Approximate values from a learned model for real and hypothetical materials (not calculations):

Q: What does ML-r2SCAN+rVV10, quasi-harmonic to first order give for ZrC$_3$ (P$\bar{3}$m1)?
A: The mean linear thermal expansion coefficient at 300 K from r2SCAN is 8.1 ×10⁻⁶ K⁻¹.

Q: What does ML-r²SCAN give for Hf$_5$MgTa$_3$C$_6$ (Cm)?
A: The mean linear CTE at 300 K is 5.3 ×10⁻⁶ K⁻¹.

Q: What does ML-r²SCAN give for GaSi$_7$ (P$\bar{4}$3m)?
A: The mean linear CTE at 300 K is 4.5 ×10⁻⁶ K⁻¹.

Q: What does ML-r²SCAN give for MgZnBi6 (C2/c)?
A: The mean linear CTE at 300 K is 18.7 ×10⁻⁶ K⁻¹.